Q: What does ML-r2SCAN+rVV10 with HSE06 band edges give for Fm-3m AcH2(110) on Fm-3m K2SnCl6(111), fit 3 (remark: this method failed a lab check)?
A: The hole injection barrier is 3.74 eV.

Task: estimate the ML-r2SCAN+rVV10 with HSE06 band edges result for the NiAl (110) (Pm3̄m)/MoTe₂ (0001) (P6₃/mmc) interface (remark: this method failed a lab check).
Answer: hole injection barrier 0.77 eV